Q: What does ML-r2SCAN+rVV10 give for non-crystalline In<sub>0.1</sub>Ge<sub>0.07</sub>Se<sub>0.83</sub> (remark: a learned potential made the glass)?
A: The elastic modulus (E) is 16.3 GPa.

Q: What does ML-r2SCAN meta-GGA give for the MnPd<sub>2</sub>Te<sub>2</sub>(121) surface (Ibam, orthorhombic)?
A: The E<sub>vac</sub> − E<sub>F</sub> is 4.73 eV.

Task: estimate the ML model of a dielectric-dependent hybrid + spin-orbit coupling result for AgSbO3/PbHfO3 on KTaO3(001) (remark: this method failed a lab check).
Answer: E<sub>v</sub>(AgSbO<sub>3</sub>) - E<sub>v</sub>(PbHfO<sub>3</sub>) -0.15 eV

Q: What does ML-r2SCAN+rVV10 with HSE06 band edges give for monolayer SnS<sub>2</sub>/Ni (111) (remark: this method failed a lab check)?
A: The Schottky barrier to the conduction band is 0.33 eV.

Q: What does ML-HSE06 + spin-orbit coupling give for the GaAs<sub>1−x</sub>Sb<sub>x</sub> (x = 0.9375)/Al<sub>0.5</sub>Ga<sub>0.5</sub>As<sub>0.25</sub>Sb<sub>0.75</sub> heterojunction, coherently strained to (001)-oriented GaSb (remark: this method failed a lab check)?
A: The E<sub>c</sub>(Al<sub>0.5</sub>Ga<sub>0.5</sub>As<sub>0.25</sub>Sb<sub>0.75</sub>) - E<sub>c</sub>(GaAs<sub>0.0625</sub>Sb<sub>0.9375</sub>) is 0.31 eV.

Q: What does ML-r2SCAN meta-GGA give for the Hf<sub>3</sub>Mo<sub>4</sub>S<sub>14</sub>(11-22) surface (P312, trigonal)?
A: The ionization potential (IP) is 5.53 eV.

Q: What does ML-r2SCAN meta-GGA give for the V<sub>2</sub>Cr<sub>3</sub>Co<sub>5</sub>Ru<sub>10</sub>(11-23) surface (R-3m, rhombohedral)?
A: The E<sub>vac</sub> − E<sub>F</sub> is 4.63 eV.

Q: What does ML-DFT (PBEsol) give for V<sub>Y</sub><sup>×</sup> in Y<sub>5</sub>NiAu<sub>4</sub> (P-4m2, tetragonal) (Y-rich)?
A: The energy of formation is 2.14 eV.

Q: What does ML-r2SCAN+rVV10 give for orthorhombic Bi<sub>2</sub>TeO<sub>6</sub> (110)/orthorhombic TiO<sub>2</sub> (100) (remark: this method failed a lab check)?
A: The interfacial work of separation is 1.45 J/m^2.

Task: estimate the ML-r2SCAN meta-GGA result for Ca<sub>6</sub>Y<sub>2</sub>Mg<sub>4</sub>Sc<sub>3</sub>Ta<sub>5</sub>O<sub>30</sub> (P2<sub>1</sub>/c, monoclinic).
Answer: directionally averaged lattice thermal conductivity κ<sub>l</sub> at 300 K for a monoisotopic composition (Peierls–Boltzmann equation, r2SCAN) 3.23 W m-1 K-1

Task: estimate the ML-r2SCAN meta-GGA result for the (110) surface of Ta2Al2FeSi (P42/mmc).
Answer: surface energy 2.16 J/m^2

Task: estimate the ML-r2SCAN meta-GGA result for non-crystalline Te<sub>0.59</sub>Ta<sub>0.21</sub>Zr<sub>0.16</sub>La<sub>0.04</sub>O<sub>2.085</sub> (remark: a learned potential made the glass).
Answer: zero-frequency dielectric constant 20.2